Estimates, from a fitted model

Each compound, then its ML-estimated work function [electron volts]
YGe$_{0.0501}$Si$_{1.6199}$ 3.93
Na$_{4}$Au$_{9}$Se$_{9}$ 4.78
Ta$_{0.97}$P$_{0.06}$Se$_{2}$ 5.51
Zn$_{1.8}$Sn$_{0.2}$N$_{2}$ 4.79
Ce$_{5}$Si$_{3}$ 2.62
Li$_{2}$BeCdTe$_{3}$ 4.67
Nb3.18Si0.82 4.06